Estimated by a model fitted to DFT

{"formula": "alpha-quartz SiO2", "case": "Si at an interstitial site adjacent to the Zr_Si substitutional defect", "xc": "ML-predicted HSE06", "binding energy (positive if they attract) (Zr_Si(0) + Si_i(+2) → Zr_Si–Si_i(+2)) [eV]": 0.54}
{"formula": "alpha-Al2O3", "sg": "R-3c", "case": "I_O-Zr_Al complex", "xc": "ML-HSE06", "remark": "shallow levels aren't counted", "0/-1 level relative to the VBM [eV]": 7.34}